Machine-learning estimates, not calculations

Ga(Al)-Lu(Al) in wurtzite aluminium nitride (P6_3mc) was studied in surrogate HSE06, where its pairing energy for neutral defects (energy cost of separating the pair) equals -0.02 eV.
Within surrogate HSE06, V(O)-Cl(i) in periclase (magnesium monoxide) is found to have a pairing energy for V(O) (q = +2) + Cl(i) (q = +1) → (V(O)-Cl(i)) (q = +3) (energy cost of separating the pair) of -0.01 eV.
Within ML-estimated HSE06, Be on In's site next to interstitial Fe in zinc-blende InP (F-43m) is found to have a pairing energy for Be(In) (q = -1) + Fe(i) (q = +2) → (Be(In)-Fe(i)) (q = +1) (energy cost of separating the pair) of 1.11 eV.
Within estimated HSE06, N interstitial migration in zircon-type hafnium(IV) silicate (q=+1) is found to have a migration barrier of 2.27 eV.
Within surrogate r2SCAN, diffusion of the Si(As)-V(As) complex in zinc-blende gallium monoarsenide (q=-2) is found to have a migration barrier of 2.72 eV.
B(Si)-Ge(Si) in 3C-carborundum was studied in ML-estimated HSE06, where its pairing energy for neutral defects (energy cost of separating the pair) equals 0 eV.
In(Ti)-Ni(i) in rutile titanium(IV) oxide (P4_2/mnm) was studied in ML-predicted HSE06, where its pairing energy for neutral defects (energy cost of separating the pair) equals 2.68 eV.
Ge(Zr)-Y(Zr) in ordered Hf0.5Zr0.5O2 (Pc) (an ordered alloy) was studied in surrogate HSE06, where its pairing energy for neutral defects (energy cost of separating the pair) equals 0.48 eV.
Within estimated HSE06, Bi on Si's site next to Pd on Ge's site in zinc-blende SiGe (F-43m) (an ordered alloy) is found to have a pairing energy for Bi(Si) (q = +1) + Pd(Ge) (q = -2) → (Bi(Si)-Pd(Ge)) (q = -1) (energy cost of separating the pair) of 1.08 eV.
Within ML-predicted HSE06, Si(N)-Sn(Si) in β-trisilicon tetranitride is found to have a pairing energy for Si(N) (q = -1) + Sn(Si) (q = -2) → (Si(N)-Sn(Si)) (q = -3) (energy cost of separating the pair) of 0.51 eV.
S migration by the vacancy mechanism in Ir (Fm-3m) (fcc, on Ir's site, paired with a vacancy of Ir) was studied in surrogate r2SCAN, where its migration barrier equals 1.64 eV.
As(La)-Fe(La) in hexagonal lanthanum(III) oxide was studied in ML-HSE06, where its pairing energy for neutral defects (energy cost of separating the pair) equals 0.41 eV.
Ag(Si)-Al(Si) in diamond cubic elemental silicon was studied in ML-HSE06, where its pairing energy for Ag(Si) (q = 0) + Al(Si) (q = -1) → (Ag(Si)-Al(Si)) (q = -1) (energy cost of separating the pair) equals 0.75 eV.
Cd(In)-Cl(i) in bixbyite indium sesquioxide was studied in estimated HSE06 (remark: shallow levels aren't counted), where its (2+/1+) defect level above the top of the valence band equals 0.15 eV.
Within ML-predicted r2SCAN, C migration by the vacancy mechanism in NiSi2 (Fm-3m) (fluorite-type, on Si's site, paired with a vacancy of Si) is found to have a migration barrier of 1.63 eV.
F on S's site next to Ti on W's site in 2H-WS2 (P63/mmc) was studied in ML-estimated HSE06, where its pairing energy for neutral defects (energy cost of separating the pair) equals 1.87 eV.